Estimates for ideal, clean interfaces

1. Fm-3m LaSe(100) on P6/mmm YCo5(0001): ML-estimated r2SCAN+rVV10 ideal work of separation (W_sep) 2.61 J/m2
2. Pm3̄m BaNbO₃(100)/Pm3̄n V₃Sn(110) interface: ML-estimated r2SCAN+rVV10 ideal work of separation (W_sep) 3.89 J/m2
3. Fm3̄m Ir(111)/P3̄1m Ta₂N(0001) interface: ML-estimated r2SCAN+rVV10 ideal work of separation (W_sep) 6.64 J/m2
4. MoSi₂(110) (molybdenum disilicide structure) covered by Ba(110): ML-estimated r2SCAN+rVV10 (remark: this method has passed no lab check, and failed one on pairs that react) separation work 1.85 J/m2
5. I4/m Ti₄O₅(100)/Pnma Fe₃C(110) interface: ML-estimated r2SCAN+rVV10 ideal work of separation (W_sep) 2.93 J/m2
6. P-43m Cu3TaSe4(110) on R-3c LaAlO3(01-12): ML-estimated r2SCAN+rVV10 ideal work of separation (W_sep) 1.01 J/m2
7. Fm3̄m SrCl₂(111)/R3̄m TlBiS₂(0001) interface: ML-estimated r2SCAN+rVV10 ideal work of separation (W_sep) 0.19 J/m2
8. Pm3̄m CuAu₃(111)/Pm3̄m FeNi₃(111) interface: ML-estimated r2SCAN+rVV10 ideal work of separation (W_sep) 3.23 J/m2
9. I4/m Nb₂₁S₈(100)/I4/mmm VNi₃(001) interface: ML-estimated r2SCAN+rVV10 ideal work of separation (W_sep) 4.03 J/m2
10. SiC(101̄0) (4H structure) covered by Pd(001): ML-estimated r2SCAN+rVV10 (remark: this method failed its lab check) separation work 3.53 J/m2
11. Cmce CoGe₂(201)/P6₃/mmc Nb₂GaC(0001) interface: ML-estimated r2SCAN+rVV10 ideal work of separation (W_sep) 4.5 J/m2
12. Im3̄m Na(110)/Pnma Co₂Si(101) interface: ML-estimated r2SCAN+rVV10 ideal work of separation (W_sep) 1.57 J/m2
13. Fm3̄m TbAs(100)/Pm3̄m LaCd(100) interface: ML-estimated r2SCAN+rVV10 ideal work of separation (W_sep) 1.77 J/m2
14. P3̄m1 SnSe₂(0001)/R3̄m TlSbTe₂(0001) interface: ML-estimated r2SCAN+rVV10 ideal work of separation (W_sep) 0.27 J/m2
15. P6₃/mmc C(0001)/P6₃/mmc SrCuAs(0001) interface: ML-estimated r2SCAN+rVV10 (remark: this method failed a lab check: work of separation) ideal work of separation (W_sep) 0.59 J/m2
16. Cmce Bi2TeO6(010) on Fd-3m C(110): ML-estimated r2SCAN+rVV10 ideal work of separation (W_sep) 2.49 J/m2
17. Fm3̄m Ir(100)/R3̄m KLaTe₂(011̄2) interface: ML-estimated r2SCAN+rVV10 (remark: this method failed a lab check: work of separation) ideal work of separation (W_sep) 2.24 J/m2
18. Fm3̄m Ag(100)/Pm3̄m TiRe(110) interface: ML-estimated r2SCAN+rVV10 ideal work of separation (W_sep) 3.27 J/m2
19. Pm3̄m LaMg(110)/Pbam Ca₂SnO₄(101) interface: ML-estimated r2SCAN+rVV10 (remark: this method failed a lab check: work of separation) ideal work of separation (W_sep) 2.21 J/m2
20. Pca21 PtGeSe(010) on R-3m CuRhO2(01-12): ML-estimated r2SCAN+rVV10 ideal work of separation (W_sep) 1.28 J/m2
21. Fm3̄m Au(100)/R3̄m Ca₂AsI(101̄4) interface: ML-estimated r2SCAN+rVV10 (remark: this method failed a lab check: work of separation) ideal work of separation (W_sep) 1.31 J/m2
22. Fm3̄m Rb₂PtCl₆(111)/P4/n SrBr₂(100) interface: ML-estimated r2SCAN+rVV10 ideal work of separation (W_sep) 0.37 J/m2
23. I4/mcm Nb₅Si₃(100)/Pna2₁ ZnSiN₂(010) interface: ML-estimated r2SCAN+rVV10 (remark: this method failed a lab check: work of separation) ideal work of separation (W_sep) 2.84 J/m2
24. Im3̄ IrAs₃(100)/P6₃mc InN(112̄0) interface: ML-estimated r2SCAN+rVV10 ideal work of separation (W_sep) 1.73 J/m2
25. I-4 Ni3P(100) on I4/mmm WSi2(001): ML-estimated r2SCAN+rVV10 ideal work of separation (W_sep) 3.71 J/m2
26. P63/mmc Ti2GaN(0001) on I-42m NiSi3P4(102): ML-estimated r2SCAN+rVV10 (remark: this method failed a lab check: work of separation) ideal work of separation (W_sep) 3.8 J/m2
27. La₂O₃(0001) (A-type sesquioxide structure) covered by Y(0001): ML-estimated r2SCAN+rVV10 (remark: this method failed a lab check: a work of adhesion's change between two substrates) separation work 1.55 J/m2
28. Fm3̄m Au(100)/I4/mcm Zr₂Ni(211) interface: ML-estimated r2SCAN+rVV10 ideal work of separation (W_sep) 4.09 J/m2
29. C2/c Pd₅B₂(100)/Pnma SnS(100) interface: ML-estimated r2SCAN+rVV10 (remark: this method failed a lab check: work of separation) ideal work of separation (W_sep) 1.57 J/m2
30. Pbcm PbO(100) on P42/mnm TiO2(110): ML-estimated r2SCAN+rVV10 ideal work of separation (W_sep) 0.39 J/m2
31. P4/mmm TaRu(111)/Fd3̄m SrPd₂(110) interface: ML-estimated r2SCAN+rVV10 ideal work of separation (W_sep) 3.61 J/m2
32. Pm3̄m FeRh(100)/Im3̄m Ta(111) interface: ML-estimated r2SCAN+rVV10 ideal work of separation (W_sep) 4.76 J/m2